Approximate values: calculated results with some random noise added.

In this work, the association energy (energy cost of separating the pair) for p-type limit, EF = Ev for the tin-tungsten pair (Sn_In–W_In) in InGaZnO4 (P2/m, #10, compositionally ordered alloy) (remark: Sn_In–W_In(+4) may not be converged; W_In(+3) may not be converged) at the approximate HSE level is about -0.7 eV.
Approximate r²SCAN association energy (energy cost of separating the pair) for O_As (q = +1) + V_As (q = +1) ⇌ (O_As-V_As) (q = +2) for the oxygen-vacancy pair (O_As–V_As) in zinc-blende GaAs (remark: the host may rearrange around O_As–v_As(+2); O_As–v_As can rearrange into a lower defect; v_As can rearrange into a lower defect): 0.42 eV.
Property: association energy (energy cost of separating the pair) for F_O (q = +1) + Sn_Hf (q = -2) ⇌ (F_O-Sn_Hf) (q = -1); system: the fluorine-tin pair (F_O–Sn_Hf) in monoclinic HfO2 (P21/c, #14); approximate PBE0 value: about 0.91 eV.
The predicted association energy (energy cost of separating the pair) for n-type limit, EF = Ec for the calcium-lanthanum pair (Ca_Zr–La_Zr) in monoclinic ZrO2, using approximate HSE, is about -0.19 eV.
Based on approximate PBE0, the association energy (energy cost of separating the pair) for In_Sn (q = 0) + Zn_Sn (q = 0) ⇌ (In_Sn-Zn_Sn) (q = 0) for the indium-zinc pair (In_Sn–Zn_Sn) in rutile SnO2 (remark: the host may rearrange around In_Sn–Zn_Sn(0)) is estimated at 1.8 eV.
For interstitial H next to interstitial H in θ-Al2O3 (C2/m), the approximate HSE association energy (energy cost of separating the pair) for H_i (q = +1) + H_i (q = +1) ⇌ (H_i-H_i) (q = +2) is about -0.6 eV.
If approximate r²SCAN is used for the oxygen-oxygen pair (O_N–O_i) in beta-Si3N4, the resulting association energy (energy cost of separating the pair) for O_N (q = +1) + O_i (q = -1) ⇌ (O_N-O_i) (q = 0) is 2.62 eV.
Result for the nitrogen-titanium pair (N_O–Ti_Hf) in HfO2 (Pca21, #29), approximate HSE level, association energy (energy cost of separating the pair) for N_O (q = -1) + Ti_Hf (q = 0) ⇌ (N_O-Ti_Hf) (q = -1): 0.4 eV.
Result for the gallium-nitrogen pair (Ga_Zr–N_O) in monoclinic ZrO2 (P21/c, #14), approximate PBE0 level, association energy (energy cost of separating the pair) for Ga_Zr (q = -1) + N_O (q = -1) ⇌ (Ga_Zr-N_O) (q = -2): about -0.15 eV.
For the copper-nitrogen pair (Cu_Ga–N_As) in ZB GaAs, approximate HSE gives the association energy (energy cost of separating the pair) for n-type limit, EF = Ec as about 0.4 eV.
For reference, the approximate r²SCAN association energy (energy cost of separating the pair) for Li_Ga (q = +1) + H_i (q = +1) ⇌ (Li_Ga-H_i) (q = +2) for the lithium-hydrogen pair (Li_Ga–H_i) in beta-Ga2O3 (C2/m, #12) (remark: the host may rearrange around Li_Ga–H_i(+2)) is 0.02 eV.
Approximate PBE0 predicts the association energy (energy cost of separating the pair) for Ta_Zr (q = +1) + H_i (q = -1) ⇌ (Ta_Zr-H_i) (q = 0) for the tantalum-hydrogen pair (Ta_Zr–H_i) in baddeleyite (ZrO2) to be 0.3 eV.
Result for the silicon-zirconium pair (Si_Ga–Zr_Ga) in beta-Ga2O3 (C2/m, #12), approximate HSE level, association energy (energy cost of separating the pair) for Fermi level at the host's own trapped hole's level: -0.12 eV.
According to approximate HSE, the association energy (energy cost of separating the pair) for Si_Al (q = -2) + Ti_Al (q = -1) ⇌ (Si_Al-Ti_Al) (q = -3) for the silicon-titanium pair (Si_Al–Ti_Al) in α-Al2O3 (remark: some electrons of Si_Al(-2) may be the host's own) equals -0.11 eV.
Q: What is the approximate r²SCAN association energy (energy cost of separating the pair) for Mg_B (q = 0) + V_B (q = -1) ⇌ (Mg_B-V_B) (q = -1) for the magnesium-vacancy pair (Mg_B–V_B) in h-BN (P63/mmc, #194) (remark: Mg_B–v_B(-1) has rearranged away from the named sites; Mg_B–v_B can rearrange into a lower defect; v_B can rearrange into a lower defect)? A: 2.20 eV.
For Al on La's site next to Si on La's site in hexagonal La2O3 (P-3m1), approximate HSE gives the association energy (energy cost of separating the pair) for Al_La (q = +1) + Si_La (q = +1) ⇌ (Al_La-Si_La) (q = +2) as about -0.01 eV.
